Compound & Symmetry & Case & Method & Remark & Result \\
\hline
hexagonal Ba$_{3}$Sb$_{2}$P & P$\bar{6}$2m & - & ML-r2SCAN and r2SCAN+rVV10 & - & electronic permittivity 8.1 \\
bilayer PbF4 & - & - & ML-r2SCAN+rVV10 & this method failed a lab check & work of separation 0.437 J/m² \\
V2Ru3Ge & Cmmm & - & ML-DFT (r2SCAN) & - & formation energy -0.35 eV per atom \\
trigonal MnTiWO$_{6}$ & P$\bar{3}$1c & - & ML-r2SCAN+U & - & mean electron effective mass 3.4 electron masses \\
InGaN (In content 56.25%)/GaN (substrate: Al$_{0.9375}$Ga$_{0.0625}$N(0001)) & - & - & ML-HSE06 with spin–orbit coupling & this method failed a lab check & hole barrier from the first layer into the second 0.59 eV \\
monoclinic CsCoC$_{4}$O$_{4}$ & C2/c & - & ML-DFT (r2SCAN) & - & hole mass 24.2 m_e \\
rhombohedral Ba$_{3}$YN$_{8}$ & R3m & (11$\bar{2}$6) facet & ML-DFT (r2SCAN) & - & surface energy 0.57 J/m² \\
Ni$_{2}$Si contact on In$_{2}$AsP(001) & - & - & ML-DFT (r2SCAN) & - & interface energy 1.31 J/m² \\